Estimated by a model fitted to DFT

[ML-predicted r2SCAN+rVV10] tetragonal NbP(001) on a tetragonal AgInSe2(110) substrate (remark: this method failed a lab check: work of separation): ideal work of separation = 2.42 J/m²
[ML-predicted r2SCAN+rVV10] cubic La(110) on a rhombohedral NaScO2(0001) substrate (remark: this method failed a lab check: work of separation): ideal work of separation = 1.32 J/m²
[ML-predicted r2SCAN+rVV10] orthorhombic ScGe2(021) on a cubic CdS(110) substrate (remark: this method failed a lab check: work of separation): ideal work of separation = 0.98 J/m²
[ML-predicted r2SCAN+rVV10] Cmcm BaZnOS(010) on P-3m1 SrMg2Sb2(0001): ideal work of separation = 0.55 J/m²
[ML-predicted r2SCAN+rVV10] orthorhombic RuB2(001) on an orthorhombic LaFeO3(110) substrate (remark: this method failed a lab check: work of separation): ideal work of separation = 2.01 J/m²
[ML-predicted r2SCAN+rVV10] cubic RuAl(110) on a cubic PbF2(111) substrate (remark: this method failed a lab check: work of separation): ideal work of separation = 0.88 J/m²
[ML-predicted r2SCAN+rVV10] C2/m NbTe2(20-1) on R-3c Ga2O3(01-12) (remark: this method failed a lab check: work of separation): ideal work of separation = 0.4 J/m²
[ML-predicted r2SCAN+rVV10] orthorhombic Ga(100) on a hexagonal CdS(11-20) substrate (remark: this method failed a lab check: work of separation): ideal work of separation = 0.7 J/m²